Estimates for ideal, clean interfaces

Q: What does ML-r2SCAN+rVV10 give for Pt6Si5(001) (P21/m) deposited on PbBr2(001) (Pnma) (remark: this method failed a lab check: work of separation)?
A: The W_sep is 0.73 J/m2.

Q: What does ML-r2SCAN+rVV10 give for Cmcm Hf3AlN(001) on P63/mmc V2AlC(10-10)?
A: The W_sep is 2.61 J/m2.

Q: What does ML-r2SCAN+rVV10 give for HfTe2(0001) (P-3m1) deposited on SmSI(0001) (R-3m) (remark: this method failed a lab check: work of separation)?
A: The W_sep is 0.18 J/m2.

Q: What does ML-r2SCAN+rVV10 give for ScAl3(110) (Pm-3m) deposited on KTbS2(10-14) (R-3m) (remark: this method failed a lab check: work of separation)?
A: The W_sep is 1.18 J/m2.

Task: estimate the ML-r2SCAN+rVV10 result for Au(111) (Fm-3m) deposited on Co2MnSi(111) (Fm-3m).
Answer: W_sep 3.17 J/m2

Q: What does ML-r2SCAN+rVV10 give for Au(111) (Fm-3m) deposited on Cs(100) (Im-3m)?
A: The W_sep is 1.22 J/m2.

Task: estimate the ML-r2SCAN+rVV10 result for Sc(0001) on Nb2O5(111) (B-type pentoxide structure) (remark: this method failed a lab check: a work of adhesion's change between two substrates).
Answer: W_sep 3.64 J/m2

Q: What does ML-r2SCAN+rVV10 give for Nb5Si3(100) (I4/mcm) deposited on KBr(100) (Fm-3m) (remark: this method failed a lab check: work of separation)?
A: The W_sep is 0.69 J/m2.

Q: What does ML-r2SCAN+rVV10 give for TaN(10-10) (P-62m) deposited on Zr3Te(110) (I-4)?
A: The W_sep is 4.79 J/m2.

Task: estimate the ML-r2SCAN+rVV10 result for BaSnO3(100) (Pm-3m) deposited on Pr2O2Te(103) (I4/mmm).
Answer: W_sep 1.55 J/m2

Q: What does ML-r2SCAN+rVV10 give for PtF4(110) (Fdd2) deposited on Al5C3N(0001) (P63/mmc)?
A: The W_sep is 1.73 J/m2.

Q: What does ML-r2SCAN+rVV10 give for Ti6Ge5(110) (Ibam) deposited on W2C(010) (Pbcn)?
A: The W_sep is 4.46 J/m2.